Surrogate-model predictions

| Compound | Space group | Case | Method | Result |
|---|---|---|---|---|
| diamond cubic Si | Fd-3m | interstitial Ni next to interstitial Ni | ML-predicted hybrid DFT (HSE06) | binding energy (positive if they attract) (Ni_i(0) + Ni_i(0) → Ni_i–Ni_i(0)) 0.12 eV |
| 4H-silicon carbide | - | nitrogen–oxygen complex (N_{i}–O_{Si}) | surrogate hybrid DFT (HSE06) | binding energy (positive if they attract) (O_Si(0) + N_i(0) → O_Si–N_i(0)) 2.88 eV |
| HfZrO4 | Pc | Ta on Hf's site next to interstitial N, an ordered alloy | ML-estimated hybrid DFT (HSE06) | binding energy (positive if they attract) (Ta_Hf(+1) + N_i(+3) → Ta_Hf–N_i(+4)) -0.02 eV |
| h-BN | P63/mmc | Re on B's site next to interstitial C | ML-hybrid DFT (HSE06) | binding energy (positive if they attract) (Re_B(+2) + C_i(0) → Re_B–C_i(+2)) 1.39 eV |